Na₂PdRuF₈ (space group #2); ML-DFT-r2SCAN (remark: without LO-TO splitting); top optical phonon: 608 cm⁻¹
Mg₄Zn₄TeSe₅S₂ (space group #121), Mg antisite on the Te site; ML-DFT-HSE06 (remark: further charges may be stable); transition level above valence band (+1/0): 1.95 eV